Within ML-r2SCAN meta-GGA, K2PdGe3 (Fmmm) is found to have a reflectivity at 550 nm of 37.0 %.

V4GaNi (P4/mmm) was studied in ML-r2SCAN meta-GGA, where its maximum plasma frequency equals 3.77 eV.

LaCu2TcSe2 (C2/m) was studied in ML-r2SCAN+U, where its energy by which FM order is favored over the best competing order equals -8 meV per magnetic atom.

Within ML-r2SCAN meta-GGA, K2SiO3 (Cmc2_1) (T = 300 K) is found to have a lattice thermal conductivity of a polycrystal with 100 nm grains of 1.66 W/(m·K).

Within ML-r2SCAN meta-GGA, NiHf4S8 (C2/m) is found to have a Debye characteristic temperature of 297 K.

AgCuAl2Se4 (Cc) was studied in ML-r2SCAN+rVV10, where its m_e* (DOS) equals 0.162 m_0.

SiSnSbPt (P6_3/mmc) was studied in ML-r2SCAN meta-GGA, where its absorptive part of the interband relative permittivity at 2 eV equals 25.4.

BiScMg (P2_13) was studied in ML-r2SCAN meta-GGA, where its E_g (r2SCAN, no SOC) equals 0.26 eV.

Ge11H16NO5P (P2_1) was studied in ML-r2SCAN+rVV10, where its modulus of elasticity in tension equals 19.2 GPa.

Within ML-r2SCAN meta-GGA, Cu2Ni12As3Pd6Au (P4/mmm) is found to have a largest spin magnetic moment in an atom-centered sphere of 0.64 μB.

Within ML-r2SCAN with HSE06 band edges, Ge on As's site in MgAs2 (I4122) (in the growth that favours it most) (remark: further charges may be stable) is found to have a formation energy at the VBM for charge state -1 of 2.07 eV.

RaSi6ON8 (P1) (at 300 K) was studied in ML-r2SCAN meta-GGA, where its percent of heat-carrying phonon scattering due to four-phonon processes equals 6.7.